Task: estimate the ML-r²SCAN with HSE06 band edges result for the As_Si defect in SiC (space group P63mc, hexagonal) (growth conditions giving the lowest defect formation energy) (remark: further charges may be stable).
Answer: formation energy with Fermi level in mid gap 1.59 eV

Q: What does an ML model of the study of a defect (r²SCAN, against HSE06's band edges) give for interstitial Li in Cu2MgSiS4 (space group Pmn21) (remark: further charges may be stable)?
A: The defect's formation energy in mid-gap, under the growth that favours it is 1.71 eV.